Predictions of a model fitted to DFT

Calculations on a neutral O vacancy in Ba3BeZn9O13 (P-62c) (O-rich) with ML-r²SCAN yield a formation enthalpy of 4.1 eV.